compound  symmetry  theory  result
Zn5Co2NiIr6Pd4  I4/mmm  ML-DFT (r2SCAN)  total solar absorptance of an opaque surface 32 %
C22H30MgNb4O12  P-1  ML-r²SCAN+rVV10 shifted to the HSE06 gap  Abbe number 18
Sr2ZnBi2  C2/m  ML-DFT (r2SCAN)  reflectance R(λ_dip) 43 %
Sc3Ge8Au5  Cmcm  ML-DFT (r2SCAN)  imaginary part of the dielectric constant due to interband transitions at 5 eV 7.2
Mg-Hf-Al compound MgHf4Al8  I4/mmm  ML-DFT (r2SCAN)  elastic stiffness constant C66 78 GPa
thallium nickel protactinium sulfide TlNiPaS3  C2/m  ML-DFT (r2SCAN)  atomisation energy per atom 4.9 eV per atom
CsTiTlSi2O6  P3m1  ML-r²SCAN+rVV10  cell volume per atom 15 Å³/atom
SbAuSi  Imm2  ML-DFT (r2SCAN)  lowest Drude plasma frequency 1.1 eV